Approximate values: calculated results with some random noise added.

Next is the junction between β-AlGaO₃ and β-Al₁.₅Ga₀.₅O₃ on a (2̄01) β-AlGaO₃ substrate, where approximate dielectric-dependent hybrid with spin–orbit coupling puts the ΔEc (β-Al₁.₅Ga₀.₅O₃ relative to β-AlGaO₃) at 0.41 eV.
If you need the ΔEc (Al₀.₃₇₅Ga₀.₆₂₅Sb relative to In₀.₁₂₅Ga₀.₈₇₅Sb) for the junction between In₀.₁₂₅Ga₀.₈₇₅Sb and Al₀.₃₇₅Ga₀.₆₂₅Sb on a (110) GaSb substrate, approximate HSE06 with spin–orbit coupling gives about 0.5 eV.
At the approximate HSE06 with spin–orbit coupling level, the ΔEc (Ge relative to ZnSe₀.₆₈₇₅Te₀.₃₁₂₅) for the junction between ZnSe₀.₆₈₇₅Te₀.₃₁₂₅ and Ge on a (110) GaAs substrate (remark: this method failed a lab check: barrier for electrons) is -0.4 eV.
The predicted ΔEc (AlAs₀.₈₇₅P₀.₁₂₅ relative to In₀.₅Ga₀.₅P) for In0.5Ga0.5P/AlAs0.875P0.125 on In0.6875Al0.3125P(001), using approximate HSE06 with spin–orbit coupling, is -0.1 eV.
The approximate dielectric-dependent hybrid with spin–orbit coupling result for the ΔEc (La₀.₅Y₀.₅ScO₃ relative to SrTi₀.₂₅Ge₀.₇₅O₃) of the junction between SrTi₀.₂₅Ge₀.₇₅O₃ and La₀.₅Y₀.₅ScO₃ on a (001) SrTiO₃ substrate (remark: this method failed a lab check: barrier for electrons) is 2.38 eV.
For the junction between In₀.₇₅Ga₀.₂₅Sb and In₀.₉₃₇₅Al₀.₀₆₂₅Sb on a (001) In₀.₉₃₇₅Al₀.₀₆₂₅Sb substrate (remark: a layer has next to no gap), we find the approximate HSE06 with spin–orbit coupling ΔEc (In₀.₉₃₇₅Al₀.₀₆₂₅Sb relative to In₀.₇₅Ga₀.₂₅Sb) to be about 0.02 eV.
As for the junction between InP and InAs₀.₅₆₂₅P₀.₄₃₇₅ on a (001) InP substrate, the ΔEc (InAs₀.₅₆₂₅P₀.₄₃₇₅ relative to InP) with approximate HSE06 with spin–orbit coupling comes out at -0.15 eV.
Question: For the junction between AlN and Al₀.₄₃₇₅Ga₀.₅₆₂₅N on a (0001) AlN substrate, what is the ΔEc (Al₀.₄₃₇₅Ga₀.₅₆₂₅N relative to AlN) in approximate HSE06 with spin–orbit coupling? Answer: -0.91 eV.
Approximate HSE06 with spin–orbit coupling ΔEc (Hg₀.₆₈₇₅Cd₀.₃₁₂₅S relative to CdS) for the junction between CdS and Hg₀.₆₈₇₅Cd₀.₃₁₂₅S on a (001) InP substrate: about -0.91 eV.
The approximate HSE06 with spin–orbit coupling result for the ΔEc (In₀.₃₇₅Al₀.₅₆₂₅Ga₀.₀₆₂₅As₀.₉₃₇₅P₀.₀₆₂₅ relative to InAs₀.₄₃₇₅P₀.₅₆₂₅) of InAs0.4375P0.5625/In0.375Al0.5625Ga0.0625As0.9375P0.0625 on InP(001) is 0.54 eV.
Within the approximate HSE06 with spin–orbit coupling approximation, the ΔEc (Al₀.₅₆₂₅Ga₀.₄₃₇₅N relative to Al₀.₃₁₂₅Ga₀.₆₈₇₅N) for the junction between Al₀.₃₁₂₅Ga₀.₆₈₇₅N and Al₀.₅₆₂₅Ga₀.₄₃₇₅N on a (0001) GaN substrate takes the value about 0.45 eV.
[approximate HSE06 with spin–orbit coupling] The ΔEc (In₀.₅Al₀.₃₁₂₅Ga₀.₁₈₇₅As₀.₈₇₅Sb₀.₁₂₅ relative to Al₀.₁₂₅Ga₀.₈₇₅As₀.₃₁₂₅Sb₀.₆₈₇₅) for the junction between Al₀.₁₂₅Ga₀.₈₇₅As₀.₃₁₂₅Sb₀.₆₈₇₅ and In₀.₅Al₀.₃₁₂₅Ga₀.₁₈₇₅As₀.₈₇₅Sb₀.₁₂₅ on a (110) InP substrate is about -0.5 eV.
Estimated ΔEc (InAs₀.₈₁₂₅Sb₀.₁₈₇₅ relative to In₀.₄₃₇₅Al₀.₅₆₂₅As₀.₅₆₂₅Sb₀.₄₃₇₅) for the junction between In₀.₄₃₇₅Al₀.₅₆₂₅As₀.₅₆₂₅Sb₀.₄₃₇₅ and InAs₀.₈₁₂₅Sb₀.₁₈₇₅ on a (001) GaSb substrate (approximate HSE06 with spin–orbit coupling): -0.49 eV.
With exchange and correlation described by approximate HSE06 with spin–orbit coupling, the ΔEc (Hg₀.₁₂₅Zn₀.₈₁₂₅Cd₀.₀₆₂₅S₀.₉₃₇₅Te₀.₀₆₂₅ relative to Zn₀.₆₈₇₅Cd₀.₃₁₂₅S₀.₆₂₅Te₀.₃₇₅) for the junction between Zn₀.₆₈₇₅Cd₀.₃₁₂₅S₀.₆₂₅Te₀.₃₇₅ and Hg₀.₁₂₅Zn₀.₈₁₂₅Cd₀.₀₆₂₅S₀.₉₃₇₅Te₀.₀₆₂₅ on a (001) ZnSe substrate is about -0.17 eV.
What does approximate HSE06 with spin–orbit coupling give for the ΔEc (In₀.₂₅Ga₀.₇₅N relative to In₀.₃₁₂₅Al₀.₆₈₇₅N) of the junction between In₀.₃₁₂₅Al₀.₆₈₇₅N and In₀.₂₅Ga₀.₇₅N on a (0001) In₀.₃₇₅Ga₀.₆₂₅N substrate? -0.34 eV.
